ML-r2SCAN+rVV10 gives monoclinic BaPbV<sub>2</sub>O<sub>7</sub> in P2<sub>1</sub>/c an effective hole mass of 5.5 m₀.
ML-r2SCAN+rVV10 predicts that monoclinic NaLi<sub>2</sub>Be<sub>6</sub>Tl<sub>3</sub>Se<sub>12</sub> in P2/c has an electron effective mass m* of 0.42 m₀.
ML-HSE06 predicts that triclinic Ra<sub>2</sub>BiF<sub>8</sub> in P-1 has a predicted E<sub>gap</sub> of 1.30 eV.
ML-DD-RSH-CAM gives carbon at the phosphorus position (C<sub>P</sub>) in rhombohedral Zn<sub>3</sub>InPTe<sub>3</sub> in R3m (remark: further charges may be stable) a (0/−1) defect level above the top of the valence band of 0.01 eV.
ML-r2SCAN+rVV10 predicts that the Ir(111)/single-layer MoSSe (S side down) junction has an unrelaxed interfacial cleavage energy of 1.41 J m⁻².
ML-r2SCAN+rVV10 with HSE06 band edges predicts that the orthorhombic Tl<sub>2</sub>BeF<sub>4</sub>(001)/orthorhombic Sr<sub>2</sub>Ge(100) heterojunction has a VBO (Tl<sub>2</sub>BeF<sub>4</sub> relative to Sr<sub>2</sub>Ge) of -4.12 eV.
ML-HSE06 + spin-orbit coupling predicts that the InP<sub>0.875</sub>As<sub>0.125</sub>/Ge<sub>0.5625</sub>Si<sub>0.4375</sub> heterojunction on a (110) Si<sub>0.5</sub>Ge<sub>0.5</sub> substrate (remark: this method failed a lab check) has a CBO (Si<sub>0.4375</sub>Ge<sub>0.5625</sub> relative to InAs<sub>0.125</sub>P<sub>0.875</sub>) of 0.18 eV.
ML-r2SCAN+rVV10 gives Al3Sc(111) on Ta-ended TaN(10−12) (tungsten carbide structure) (remark: this method failed a lab check) a work of separation of 3.24 J m⁻².
ML-r2SCAN+rVV10 predicts that TiSi<sub>2</sub>(010) (Fddd)/hexagonal Lu(0001), fit 2 (remark: this method failed a lab check) has a work of separation of 3.27 J m⁻².
ML-DD-r2SCANH predicts that monoclinic CaCoSiN<sub>3</sub> in P2<sub>1</sub>/m has a predicted E<sub>gap</sub> of 1.69 eV.
ML-r2SCAN+rVV10 predicts that orthorhombic In<sub>2</sub>Al<sub>2</sub>GeSb<sub>2</sub>Te(011) surface in P2<sub>1</sub>2<sub>1</sub>2 has a VBM depth below vacuum of 4.95 eV.
ML-r2SCAN with HSE06's shift predicts that amorphous Al66Si28Mo6 oxide (remark: a learned potential made the glass; this method failed a lab check) has a predicted Tauc gap energy E<sub>T</sub> of 4.44 eV.